an ML model of the study of adsorption in HSE06 (starting from r2SCAN+rVV10's structures) predicts that the In4C2Co (100) surface (#139) has an adsorption energy of CO by HSE06 of -0.83 eV.
ML-RPBE gives the Ni5InSe8 (110) surface (#216) an adsorption energy of H by RPBE of 0.04 eV.
an ML model of the study of adsorption in HSE06+D4 (starting from r2SCAN's structures) predicts that the Hf2Ni2PbO7 (213) surface (#141) has an adsorption energy of F by HSE06+D4 of -0.28 eV.
an ML model of the study of adsorption in HSE06 (starting from r2SCAN's structures) predicts that the Ti3ReN (010) surface (#63) has an adsorption energy of H by HSE06 of -1.14 eV.
ML-RPBE predicts that the Nb2MoTe4 (130) surface (#83) has an adsorption energy of H by RPBE of 0.23 eV.
ML-BEEF-vdW, on RPBE's structures predicts that the (01-18) surface of Be3YMo4 (R-3m) has an adsorption energy of N by BEEF-vdW of -2.16 eV.
an ML model of the study of adsorption in HSE06+D4 (starting from r2SCAN+rVV10's structures) predicts that the BaCuInS3 (010) surface (#33) has an adsorption energy of CO by HSE06+D4 of -0.57 eV.
ML-RPBE predicts that the Ac4FePd16Ru3 (001) surface (#65) has an adsorption energy of OH by RPBE of -0.60 eV.
an ML model of the study of adsorption in HSE06+D4 (starting from r2SCAN's structures) gives the BaMnTi2O6 (100) surface (#38) an adsorption energy of H by HSE06+D4 of 0.12 eV.
ML-RPBE predicts that the CuV4 (231) surface (#87) has an adsorption energy of N by RPBE of -2.48 eV.
an ML model of the study of adsorption in HSE06 (starting from r2SCAN's structures) predicts that the (001) surface of ScNiAg (Pmma) has an adsorption energy of H by HSE06 of -0.13 eV.
ML-r2SCAN gives the MnHfN2 (01-12) surface (#156) an adsorption energy of N by r2SCAN of 0.23 eV.